Estimates, from a fitted model

Columns: ML-estimated band gap [eV]; ML-estimated enthalpy of formation [eV/atom]; ML-estimated bulk modulus [GPa]; ML-estimated Young's modulus [gigapascals]; ML-estimated static dielectric constant
NiNbO3 = 2.3 -2.24 160 183 18.3
Eu0.16Sr0.84HgAsSe4 = 1.9 -0.78 32 35.8 17.1
K2O6TeW = 3.8 -1.96 38 53 14.7
BaLaInO4 (P21/c) = 3.8 -2.91 110 130 22.8
NiO6Ti2Zn = 2.8 -2.58 180 212 21.2
Pb0.67Ag0.33Se (Fm-3m) = 0.29 -0.36 51 48.8 85
Ba0.6Sr0.4Si2 = 1.2 -0.46 41 78 18.3
Cd6MnO8 = 1.8 -1.42 150 132 15.1
Ho0.81In0.19CuS2 = 2.2 -1.37 73 82 13.2
BInS4Sn = 2.2 -0.56 31 44.5 21.8
Al6O11Si = 7.6 -3.41 170 227 7.3
Eu0.7Ba0.3O (Fm-3m) = 1.3 -3.11 90 121 27.5
Ge0.08Te0.95In0.92S0.05 = 0.76 -0.40 33 40.8 27.0
Cd0.01Cl3CsMg0.99 = 8.4 -2.34 20 25.9 7.0
S0.87Se0.13 = 2.4 -0.02 10 16.5 6.1
Fe0.8Ni0.2Br2 = 3.6 -0.79 20 26.6 6.1